# Predictions of a model fitted to DFT for known or invented materials (not calculations)

## Ra$_2$Ca$_2$La$_2$TeO$_9$ (space group P$\bar{1}$)
ML-DFT-HSE06 results
optical dielectric constant: 3.98